Machine-learning estimates, not calculations

Crystal  Space group  Case  Method  Remark  Result
4H-silicon carbide  -  defect pair of vanadium at an interstitial site and substitutional palladium on the silicon site  ML-HSE06  shallow levels aren't counted  double donor level (2+/+) above Ev 0.48 eV
α-quartz SiO2  -  nearest-neighbour pair of the Sc_Si substitutional defect and Hf occupying one Si site  ML-predicted HSE06  shallow levels aren't counted  0/-1 level relative to the VBM 1.92 eV
rhombohedral LaAlO3  -  nearest-neighbor pair of interstitial chromium and a Li_La substitution  surrogate HSE06  shallow levels aren't counted  transition level above valence band (+3/+2) 0.26 eV
α-Al2O3  -  Nb on Al's site next to interstitial Li  ML-predicted HSE06  shallow levels aren't counted  thermodynamic charge transition level (+3/+2) from the valence band 3.34 eV
rutile TiO2  P42/mnm  interstitial C and Si at a site normally held by O side by side  ML-predicted HSE06  shallow levels aren't counted  transition level above valence band (+6/+4) 2.02 eV
monoclinic HfO2  -  Si-on-O substitution and Lu substituting for Hf side by side  ML-predicted HSE06  shallow levels aren't counted  +5/+3 thermodynamic level (from VBM) 2.25 eV
InGaZnO4  P2/m  nearest-neighbour configuration of Zr on the In sublattice and the Nb_Zn substitutional defect, an ordered alloy  estimated HSE06  shallow levels aren't counted  thermodynamic +3/+2 level above the valence band 2.34 eV
wurtzite AlN  -  Sc_Al substitutional defect immediately neighbouring the Cr interstitial  ML-predicted HSE06  shallow levels aren't counted  +3/+2 level, VBM-referenced 0.46 eV